| Compound | Symmetry | Functional | Electron effective mass [m_e] |
|---|---|---|---|
| LiVP2Se6 | P2/m | ML-r2SCAN+rVV10 | 5.7 |
| C$_{14}$H$_{20}$V$_{2}$O$_{10}$ | P-1 | ML-r2SCAN+rVV10 | 14.6 |